# A fitted model's guesses for materials that may not exist (not first-principles results)

We ran ML-RPBE on Fe₆Ga₆Hf(010) (space group Immm) and found that its DFT-RPBE adsorption energy E_ads of C is 1.86 eV.